Surrogate-model predictions (not first-principles results)

ML-r2SCAN shifted to the HSE06 gap run on rhombohedral Tl3MoO3F3 (space group No. 146) finished: predicted onset–gap separation (E_onset − E_gap) = 0.148 eV
ML-DFT (r2SCAN) run on Ba2TiIr4P3 (space group P-4m2) finished: real part of the dielectric function at 633 nm = 9.4
ML-r2SCAN+rVV10 run on monoclinic Li3CdCu15I19Cl (space group No. 14) finished: predicted band-gap energy (incl. SOC) = 1.66 eV
ML-DFT (r2SCAN) run on a-W0.66H0.34 (remark: a learned potential made the glass) finished: average coordination number = 10.5
ML-DFT (r2SCAN) run on hexagonal ScZrNi2P2 (space group No. 194) finished: D(EF) = 0.414 per eV per atom
ML-r2SCAN with spin–orbit coupling run on triclinic BaSbF5 (space group No. 2) finished: conduction-band spin-splitting coefficient α = 0.0000 eV Å
ML-DFT (r2SCAN) run on TcCu4 (space group I4/m) finished: largest local spin moment inside an integration sphere = 0.92 Bohr magnetons
ML-r2SCAN with spin–orbit coupling run on rhombohedral CaCeAs2 (space group No. 166) finished: valence-band linear Rashba/Dresselhaus spin-splitting coefficient = 0.0000 eV Å
ML-r2SCAN+rVV10 run on triclinic Cs2AlPdSeI2Br5 (space group No. 1) finished: cohesive energy Ec = 3.03 eV atom⁻¹
ML-r2SCAN+rVV10 run on trigonal Ca4PtS5 (space group No. 164) finished: bulk modulus = 65 GPa
ML-DFT (r2SCAN) run on tetragonal CaMg11Zn (space group No. 108) finished: D(EF) = 0.381 per eV per atom
ML-r2SCAN+rVV10 run on rhombohedral Rb3Ac2AuS4 (space group No. 166) finished: phonon contribution to the Helmholtz free energy (T = 50 K) = 20.4 meV atom⁻¹
ML-r2SCAN shifted to the HSE06 gap run on RbKF6 (space group P-31c) finished: direct optical absorption coefficient α at λ = 589 nm = 0.0 per μm
ML-DFT (r2SCAN) run on CuB4Te8 (space group F-43m) finished: bulk modulus divided by modulus of rigidity = 1.99
ML-DFT (r2SCAN) run on Hf2ScB6C3 (space group P6/mmm) finished: interband imaginary permittivity ε″ at 1 eV = 14.0
ML-DFT (r2SCAN) run on tetragonal Ga5ZnSn (space group No. 123) finished: ε″(633 nm) = 23.8